Estimated by a model fitted to DFT

## tetragonal hafnium(IV) silicate (HfSiO4) (I41/amd), pair made of a nitrogen-for-oxygen substitution and a tungsten-for-hafnium substitution (N_O–W_Hf)
ML-hybrid DFT (HSE06) results
pairing energy (isolated defects minus complex) for (N_O–W_Hf)^{+3} formed from N_O^{+1} + W_Hf^{+2}: -0.23 eV

## gallium mononitride (GaN), pair made of an yttrium-for-gallium substitution and interstitial beryllium (Y_Ga–Be_i)
ML-estimated hybrid DFT (HSE06) results
pairing energy (isolated defects minus complex) for EF at the VBM: 0.37 eV

## elemental silicon (Si), pair made of interstitial chromium and interstitial silicon (Cr_i–Si_i)
ML-estimated hybrid DFT (HSE06) results
pairing energy (isolated defects minus complex) for (Cr_i–Si_i)^{+1} formed from Cr_i^{+1} + Si_i^{0}: 1.56 eV

## 4H-carborundum, pair made of antisite silicon on the carbon sublattice and interstitial manganese (Si_C–Mn_i)
ML-hybrid DFT (HSE06) results
pairing energy (isolated defects minus complex) for neutral pair from neutral constituents: 0.38 eV

## monoclinic HfO2 (P21/c), Cd on Hf's site next to Hf on O's site
ML-predicted hybrid DFT (HSE06) results
pairing energy (isolated defects minus complex) for (Cd_Hf–Hf_O)^{+2} formed from Cd_Hf^{-2} + Hf_O^{+4}: 3.54 eV

## germanium (Ge), pair made of a substitutional magnesium impurity and a substitutional zinc impurity (Mg_Ge–Zn_Ge)
ML-estimated hybrid DFT (HSE06) results
pairing energy (isolated defects minus complex) for (Mg_Ge–Zn_Ge)^{-3} formed from Mg_Ge^{-2} + Zn_Ge^{-2} + h⁺: -0.75 eV

## β-gallium sesquioxide (C2/m), pair made of an arsenic-for-oxygen substitution and a fluorine-for-oxygen substitution (As_O–F_O)
ML-hybrid DFT (HSE06) results
pairing energy (isolated defects minus complex) for (As_O–F_O)^{+4} formed from As_O^{+3} + F_O^{+1}: -0.73 eV

## alpha-quartz silicon(IV) oxide, pair made of a zinc-for-silicon substitution and a missing oxygen atom (Zn_Si–v_O)
surrogate hybrid DFT (HSE06) results
pairing energy (isolated defects minus complex) for EF at the CBM: 0.79 eV

## α-quartz GeO2 (P3121), Se on O's site next to Se on O's site
ML-estimated hybrid DFT (HSE06) results
pairing energy (isolated defects minus complex) for (Se_O–Se_O)^{+2} formed from Se_O^{+1} + Se_O^{+1}: 1.16 eV

## aluminium nitride (AlN), pair made of a calcium-for-aluminum substitution and an iodine-for-nitrogen substitution (Ca_Al–I_N)
surrogate hybrid DFT (HSE06) results
pairing energy (isolated defects minus complex) for (Ca_Al–I_N)^{+3} formed from Ca_Al^{+1} + I_N^{+2}: 0.38 eV

## monoclinic indium gallium zinc oxide (InGaZnO4) (P2/m), pair made of a manganese-for-zinc substitution and antisite oxygen on the gallium sublattice (Mn_Zn–O_Ga), ordered alloy phase
ML-estimated hybrid DFT (HSE06) results
pairing energy (isolated defects minus complex) for (Mn_Zn–O_Ga)^{0} formed from Mn_Zn^{0} + O_Ga^{0}: 0.49 eV

## gallium(III) antimonide (GaSb), pair made of a titanium-for-gallium substitution and a zinc-for-gallium substitution (Ti_Ga–Zn_Ga)
estimated hybrid DFT (HSE06) results
pairing energy (isolated defects minus complex) for EF at the CBM: 0.24 eV